Estimated by a model fitted to DFT

Task: estimate the surrogate DFT-HSE06 result for a complex of an interstitial vanadium atom and a Be substitutional on Al in AlN.
Answer: E_b (positive = bound) for (Be_Al-vanadiumᵢ)• from Be_Al′ + vanadiumᵢ•• 2 eV

Task: estimate the estimated DFT-HSE06 result for Sn on Hf's site next to interstitial Ni in monoclinic HfO2 (P21/c) (remark: shallow levels aren't counted).
Answer: trap depth E_c − E_t (2+/+) 3.46 eV

Q: What does ML-DFT-HSE06 give for the (Fᵢ–Clᵢ) defect complex in Si (remark: shallow levels aren't counted)?
A: The trap level E_t − E_v (2+/0) is 0.22 eV.

Q: What does ML-DFT-HSE06 give for Ag on Si's site next to P on Si's site in alpha-quartz SiO2 (P3221)?
A: The E_b (positive = bound) for (Ag_Si-P_Si)× from Ag_Si′ + P_Si• is 1.8 eV.